Estimates, from a fitted model

# ML-estimated bulk modulus K [GPa]; ML-estimated point of fusion [kelvins]; ML-estimated Debye characteristic temperature [K]; ML-estimated total thermal conductivity [W/(m K)]; ML-estimated Young's modulus E [GPa]
CrPd2.8Ir0.2 is 178 1624 320 22.1 192
B2CeNi3 [P6/mmm] is 172 1697 460 25.4 215
Fe2P3 is 168 1430 700 12.2 321
GaN3Ti is 183 1527 600 10.1 269
O7TeZn4 is 152 1642 420 4.10 141
YCrZr2C2N6 is 138 1871 470 4.99 167
GaN2 is 227 1391 700 34.8 346
Nd2O15PdS2Se2 is 41.5 1001 290 1.96 56
SrC0.95O3F0.05 is 62 1381 410 1.20 75
GeO3Zn is 195 1595 490 7.2 176
Si0.059Sn0.0112Ge0.926N0.0037 is 74 930 350 8.7 110
NaCr0.4Zn1.6O4 is 58 1002 350 2.27 62
CInMoZr is 159 2003 400 21.0 216
O7Te2Yb2 is 81 1610 320 2.58 110
IrRh2Si is 273 1789 330 17.0 269
BaS4Te is 24.7 946 190 0.94 32.2
Ge2Mn2O8Pb is 85 1405 360 2.06 105
IrO3Pb is 182 1492 300 6.1 155
Al2BaCs2O5 is 71 1708 310 1.45 85
EuMgO3 [Pnma] is 152 1972 480 6.3 195
Pr2Si3Zn6 is 84 1339 370 5.9 141
GdPt0.84Zn1.16 is 97 1503 200 15.7 82
KCeIn6Cu3Se14 is 36.9 1147 190 0.98 44.4
CuSb3Sn2 is 54 637 210 12.1 59